# Learned estimates of DFT results for possibly hypothetical materials (not first-principles results)

[ML-r²SCAN+SOC] RbPb4(AsO4)3 (space group P63): CB spin splitting = 54.4 meV
[ML-DFT-r2SCAN] ZrIrNi (space group P-62c), neutral Ni vacancy, Ni-rich: formation energy before relaxation = 1.41 eV
[ML-DFT-r2SCAN] Mg4Mn2Fe3W3 (space group R-3m): Debye velocity = 3.08 km s⁻¹
[ML-DFT-r2SCAN] Ba4AgZn3 (space group Pmm2): bulk modulus B = 19 GPa
[ML-DFT-r2SCAN] SrRuAl3 (space group Imma): minimum unscreened plasma energy over polarizations = 2.10 eV
[ML-DFT-r2SCAN] MoPt12Cu3 (space group P4/mmm): DOS(EF) (with SOC) = 0.87 per eV per atom
[ML-DFT-r2SCAN] La6Zn5 (space group Immm): interband imaginary permittivity ε″ at 3 eV = 8.4
[ML-r²SCAN+rVV10 and r²SCAN] CsPrSe2 (space group R-3m): hole polaron effective mass = 1.14 m₀
[ML-r²SCAN+rVV10] Na9Ta3Ge2Se9S7 (space group Imma): average volume per atom = 24.8 Å3/atom
[ML-r²SCAN+rVV10 with HSE06 band edges] Ta2AlC (0001)/ZnTe (110) (remark: this method failed a lab check): hole injection barrier = 1.47 eV
[ML-r²SCAN+U] LiPtP2O7 (space group P21/c): estimated direct band gap = 1.60 eV
[ML-r²SCAN+rVV10 shifted to the HSE06 gap] Th8SbAs3O4N4 (space group P3m1): constringence = 8.5
[ML-r²SCAN with HSE06 band edges] c-BN (110)–V3Ir interface (remark: this method failed a lab check): hole injection barrier = 2.75 eV
[ML-DFT-r2SCAN] YCuGa2 (space group Cmcm): vibrational free energy F_vib at T = 50 K = 26.4 meV/atom
[ML-DFT-r2SCAN] L21 Co2ScSi: density of states at the Fermi level = 0.229 per eV per atom
[ML-DFT-r2SCAN] Zr3Ta2Al3 (space group P63/mcm): average interband dielectric loss factor ε″ over the 800–2500 nm band = 34.8